Machine-learning estimates, not calculations

Calculations on Ru_Si-Y_Si in 3C-carborundum in F-43m, #216 with surrogate DFT-HSE06 yield a complex binding energy for Ru_Si^{2+} + Y_Si^{-} -> (Ru_Si–Y_Si)^{+} (energy released on pairing) of 1.14 eV. With surrogate DFT-r2SCAN, we obtain for diffusion of O-site I via O vacancies in orthorhombic hafnium(IV) oxide in Pca21, #29 (polar orthorhombic, triply positive) a migration barrier of 2.2 eV. With estimated DFT-HSE06, we obtain for Ca_Si-Mg_Si in α-quartz silicon(IV) oxide in P3221, #154 a complex binding energy for Ca_Si^{-} + Mg_Si^{-} -> (Ca_Si–Mg_Si)^{2-} (energy released on pairing) of 1.51 eV. With ML-DFT-HSE06, we obtain for As on Zr's site next to C on O's site in monoclinic ZrO2 in P21/c (remark: shallow levels aren't counted) a transition level (+/−) below E_c of 2.1 eV. Calculations on Fe on Al's site next to N on O's site in α-Al2O3 in R-3c with ML-DFT-HSE06 (remark: shallow levels aren't counted) yield an acceptor ionization energy (0/−) of 3.03 eV. With estimated DFT-HSE06, we obtain for P on Al's site next to Si on N's site in wurtzite AlN in P63mc a complex binding energy for P_Al^{2+} + Si_N^{2+} -> (P_Al–Si_N)^{4+} (energy released on pairing) of -0.55 eV.